Machine-learning estimates, not calculations

With surrogate r2SCAN, we obtain for Sn migration by the interstitial mechanism in Y3Al5O12 (Ia-3d) (garnet, charge +2) a migration barrier of 1.13 eV. With ML-predicted r2SCAN, we obtain for interstitially diffusing Ge [+2] in anatase TiO2 a migration barrier of 1.16 eV. Calculations on interstitially diffusing Cu carrying total charge 0 in Al2O3 (corundum) with ML-HSE06 yield a long-range migration barrier of 1.3 eV. With estimated r2SCAN, we obtain for the +4 state of Ti interstitial in zinc-blende BAs a rate-limiting migration barrier of 2.78 eV. Calculations on Pd(i)(0) in monoclinic HfO2 with estimated r2SCAN yield an energy barrier for diffusion (excluding formation) of 2.35 eV. With ML-predicted HSE06, we obtain for the -2 state of substitutional Mn on the Mg sublattice diffusing with a Mg vacancy in MgO (Fm-3m) (rock-salt) a diffusion barrier of 2.15 eV. Calculations on the Nb_Si–V_Si complex carrying total charge +1 in Si (Fd-3m) (diamond-cubic) with ML-predicted HSE06 yield a long-range migration barrier of 2.11 eV. With ML-predicted HSE06, we obtain for the +2 state of the interstitial Si atom in germanium a migration enthalpy of 1.1 eV.